Estimated by a model fitted to DFT

P-62m Pd2Si(0001) on Pa-3 SrN2O6(111) by estimated r²SCAN+rVV10 (remark: this method failed a lab check: work of separation) => work of separation 0.5 J/m²
V (110) [Im-3m]/Na2Se (111) [Fm-3m] by estimated r²SCAN+rVV10 (remark: this method failed a lab check: work of separation) => work of separation 0.7 J/m²
Sm (0001) [P63/mmc]/ScAlCO (01-12) [R-3m] by estimated r²SCAN+rVV10 (remark: this method failed a lab check: work of separation) => work of separation 1.8 J/m²
TaAs (101) [I41md]/CdS (10-10) [P63mc] by estimated r²SCAN+rVV10 (remark: this method failed a lab check: work of separation) => work of separation 1.2 J/m²
Re (0001) [P63/mmc]/Sr4P2O (101) [I4/mmm] by estimated r²SCAN+rVV10 (remark: this method failed a lab check: work of separation) => work of separation 1.9 J/m²
P63/mmc Ti2InN(0001) on I4/mmm ZrAl3(001) by estimated r²SCAN+rVV10 => work of separation 4.1 J/m²
HoRh (110) [Pm-3m]/Ca3SnO (110) [Pm-3m] by estimated r²SCAN+rVV10 (remark: this method failed a lab check: work of separation) => work of separation 1.3 J/m²
Sr (001) on a MnP-type NiGe (210) substrate by estimated r²SCAN+rVV10 (remark: this method has passed no lab check, and failed one on pairs that react) => work of separation 2 J/m²
Ca (100) [Fm-3m]/W (111) [Im-3m] by estimated r²SCAN+rVV10 => work of separation 2.5 J/m²
ErSb (100) [Fm-3m]/CaTe (100) [Fm-3m] by estimated r²SCAN+rVV10 (remark: this method failed a lab check: work of separation) => work of separation 1 J/m²
Pnnm FeP2(010) on P4/nmm SrHCl(001) by estimated r²SCAN+rVV10 => work of separation 0.2 J/m²
V5Si3 (100) [I4/mcm]/TaC (100) [Fm-3m] by estimated r²SCAN+rVV10 => work of separation 3.2 J/m²
AlB2 (10-12) [P6/mmm]/Co (110) [Fm-3m] by estimated r²SCAN+rVV10 => work of separation 4 J/m²
ScPd3 (111) [Pm-3m]/InBi (001) [P4/nmm] by estimated r²SCAN+rVV10 => work of separation 1.8 J/m²
P6/mmm NbB2(0001) on P21/c MoO2(10-1) by estimated r²SCAN+rVV10 => work of separation 3.7 J/m²
Nb3Pt (110) [Pm-3n]/MnO2 (100) [P42/mnm] by estimated r²SCAN+rVV10 (remark: this method failed a lab check: work of separation) => work of separation 4.3 J/m²
MgB2 (10-10) [P6/mmm]/Y5Si3 (10-10) [P63/mcm] by estimated r²SCAN+rVV10 => work of separation 4.2 J/m²
Cmcm CaAg(111) on Pm-3m FeCo(110) by estimated r²SCAN+rVV10 => work of separation 2.4 J/m²
RhSi (111) [P213]/TiO2 (110) [P42/mnm] by estimated r²SCAN+rVV10 (remark: this method failed a lab check: work of separation) => work of separation 1 J/m²
MgI2 (0001) [P-3m1]/KErS2 (0001) [R-3m] by estimated r²SCAN+rVV10 => work of separation 0.2 J/m²
Nb3Au (111) [Pm-3n]/HfSe2 (0001) [P-3m1] by estimated r²SCAN+rVV10 (remark: this method failed a lab check: work of separation) => work of separation 1.7 J/m²
Nb3Sn (110) [Pm-3n]/Ca4P2O (001) [I4/mmm] by estimated r²SCAN+rVV10 (remark: this method failed a lab check: work of separation) => work of separation 2.1 J/m²
NbRh3 (110) [Pm-3m]/PrAlO3 (11-20) [R-3c] by estimated r²SCAN+rVV10 (remark: this method failed a lab check: work of separation) => work of separation 2.4 J/m²
WB2 (0001) [P63/mmc]/ZrNi3 (10-11) [P63/mmc] by estimated r²SCAN+rVV10 => work of separation 5.5 J/m²
Pa (110) [I4/mmm]/TaMoN (001) [P4/nmm] by estimated r²SCAN+rVV10 => work of separation 3 J/m²
AuSn (10-10) [P63/mmc]/LiPd (0001) [P-6m2] by estimated r²SCAN+rVV10 => work of separation 2 J/m²
FePt (100) [P4/mmm]/Pm (0001) [P63/mmc] by estimated r²SCAN+rVV10 => work of separation 4.3 J/m²
MgB2 (10-11) [P6/mmm]/KI (110) [Fm-3m] by estimated r²SCAN+rVV10 (remark: this method failed a lab check: work of separation) => work of separation 0.4 J/m²
HfTe3 (001) [P21/m]/TiN (100) [Fm-3m] by estimated r²SCAN+rVV10 => work of separation 1.2 J/m²
BaZnF4 (010) [Cmc21]/AlInAs2 (100) [P-4m2] [zincblende (110)] by estimated r²SCAN+rVV10 => work of separation 0.9 J/m²
Fm-3m TbAs(100) on P-421c Pd4Se(001) by estimated r²SCAN+rVV10 => work of separation 2.4 J/m²
Rh (111) on a litharge-type PbO (001) substrate by estimated r²SCAN+rVV10 (remark: this method failed a lab check: a work of adhesion's change between two substrates) => work of separation 1.3 J/m²